| Formula | Space group | System | Theory | Remark | Result |
|---|---|---|---|---|---|
| CO<sub>10</sub>Te<sub>2</sub>V<sub>2</sub> | No. 2 | - | ML-r²SCAN+U and HSE06 | - | highest polar longitudinal frequency 1468 cm-1 |
| CoPdPtMg | I-4m2 | - | ML-r²SCAN | - | least unscreened plasma energy over polarisations 5.43 eV |
| interface between CuAu(101) and β-silicon nitride-structured Si<sub>3</sub>N<sub>4</sub>(0001) | - | - | ML-r²SCAN+rVV10 | this method failed a lab check | work of adhesion (at most twice the metal's surface energy) 1.45 J/m² |
| Ga<sub>3</sub>O<sub>6</sub>Sc | No. 166 | - | ML-r²SCAN | - | cohesive energy 5.39 eV/atom |
| AlAu<sub>3</sub>O<sub>4</sub> | No. 2 | - | ML-r²SCAN | - | reflectance (650 nm) 29.8 % |
| FeHf<sub>2</sub>PtSb<sub>2</sub> | No. 122 | vacant antimony site, in the growth that favours it most | ML-r²SCAN with HSE06 band edges | further charges may be stable | formation energy with Fermi level at valence band top (charge +2) 3.74 eV |
| B<sub>3</sub>S<sub>2</sub>Se<sub>4</sub> | No. 143 | - | ML-r²SCAN shifted to the HSE06 gap | - | estimated onset above band gap 0.433 eV |
| Ca<sub>3</sub>O<sub>14</sub>P<sub>2</sub>TeZn<sub>3</sub> | No. 150 | - | ML-r²SCAN | - | size of hydrostatic d 0.00 pC/N |